- Co (0001) coating on CoSi (001) (FeSi type): ML-r2SCAN+rVV10 (remark: this method failed a lab check) work of adhesion (at most twice the metal's surface energy) 3.73 J/m²
- W–H glass (57 at.% W and 43 at.% H, 2.073 g/cm3): ML-r2SCAN with HSE06's shift (remark: a learned potential made the glass; this method failed a lab check) refractive index at 633 nm 2.621